Estimated by a model fitted to DFT

When orthorhombic TiSi (001) with a cubic TmIn3 (111) overlayer is calculated with estimated r²SCAN+rVV10, the ideal work of separation (W_sep) is 2.04 J m⁻².
When monoclinic BiSe2 (100) with a cubic Cs2TeCl6 (110) overlayer is calculated with estimated r²SCAN+rVV10, the ideal work of separation (W_sep) is 0.27 J m⁻².
We ran estimated r²SCAN+rVV10 on P63/mmc InGaO3(11-20) on Pbam PbZrO3(001) and found that its ideal work of separation (W_sep) is 1.99 J m⁻².
We ran estimated r²SCAN+rVV10 on cubic YPt3 (110) with a cubic Co2FeSi (100) overlayer and found that its ideal work of separation (W_sep) is 4.74 J m⁻².
When cubic Ca2Ta2O7 (100) with a cubic HoTl (100) overlayer is calculated with estimated r²SCAN+rVV10 (remark: this method failed a lab check: work of separation), the ideal work of separation (W_sep) is 2.58 J m⁻².
We ran estimated r²SCAN+rVV10 on P63/mmc Hf2S(0001) on Pbcn Mo2C(101) and found that its ideal work of separation (W_sep) is 5.13 J m⁻².
We ran estimated r²SCAN+rVV10 on Fm-3m VH2(111) on Pnma LaYO3(110) (remark: this method failed a lab check: work of separation) and found that its ideal work of separation (W_sep) is 1.21 J m⁻².
We ran estimated r²SCAN+rVV10 on Sn (100)/Ti-terminated Ti2SnC (0001) (remark: this method has passed no lab check, and failed one on pairs that react) and found that its separation work is 3.44 J m⁻².
When Pbam Y4C5(010) on R-3m RbTmS2(10-14) is calculated with estimated r²SCAN+rVV10 (remark: this method failed a lab check: work of separation), the ideal work of separation (W_sep) is 1.18 J m⁻².
When monoclinic MoTe2 (001) with an orthorhombic Cu2GeTe3 (101) overlayer is calculated with estimated r²SCAN+rVV10, the ideal work of separation (W_sep) is 0.46 J m⁻².
When trigonal TiS2 (0001) with a cubic NdTe (100) overlayer is calculated with estimated r²SCAN+rVV10 (remark: this method failed a lab check: work of separation), the ideal work of separation (W_sep) is 1.24 J m⁻².
We ran estimated r²SCAN+rVV10 on Pm-3m LaPb3(111) on P63mc CdS(10-10) (remark: this method failed a lab check: work of separation) and found that its ideal work of separation (W_sep) is 0.8 J m⁻².
We ran estimated r²SCAN+rVV10 on Fm-3m NbC(100) on Fm-3m LaH2(110) and found that its ideal work of separation (W_sep) is 1.41 J m⁻².
We ran estimated r²SCAN+rVV10 on cubic CoGa (110) with a cubic LaB6 (111) overlayer and found that its ideal work of separation (W_sep) is 2.06 J m⁻².
When Pnma IrSi(010) on Pm-3m ThTe(111) is calculated with estimated r²SCAN+rVV10, the ideal work of separation (W_sep) is 3.12 J m⁻².
When tetragonal CdSiAs2 (101) with an orthorhombic TiB (001) overlayer is calculated with estimated r²SCAN+rVV10 (remark: this method failed a lab check: work of separation), the ideal work of separation (W_sep) is 1.78 J m⁻².
We ran estimated r²SCAN+rVV10 on Pm-3m CoAl(100) on Ibam SiS2(010) (remark: this method failed a lab check: work of separation) and found that its ideal work of separation (W_sep) is 3.07 J m⁻².
When Pm-3m NbRh3(110) on R32 Ni3S2(10-11) is calculated with estimated r²SCAN+rVV10, the ideal work of separation (W_sep) is 2.86 J m⁻².
We ran estimated r²SCAN+rVV10 on P63/mmc Zn(0001) on F-43m AlSb(110) (remark: this method failed a lab check: work of separation) and found that its ideal work of separation (W_sep) is 0.78 J m⁻².
When hexagonal YCu5 (11-21) with a tetragonal FePt (001) overlayer is calculated with estimated r²SCAN+rVV10, the ideal work of separation (W_sep) is 3.65 J m⁻².
When rhombohedral TlBiTe2 (01-12) with a tetragonal TaP (001) overlayer is calculated with estimated r²SCAN+rVV10 (remark: this method failed a lab check: work of separation), the ideal work of separation (W_sep) is 2.57 J m⁻².
When hexagonal Sr (0001) with a tetragonal ZrH2 (101) overlayer is calculated with estimated r²SCAN+rVV10, the ideal work of separation (W_sep) is 1.19 J m⁻².
We ran estimated r²SCAN+rVV10 on cubic PrPt2 (110) with a cubic ZrW2 (110) overlayer and found that its ideal work of separation (W_sep) is 4.99 J m⁻².
We ran estimated r²SCAN+rVV10 on cubic BaF2 (111) with a cubic TaN (100) overlayer (remark: this method failed a lab check: work of separation) and found that its ideal work of separation (W_sep) is 0.9 J m⁻².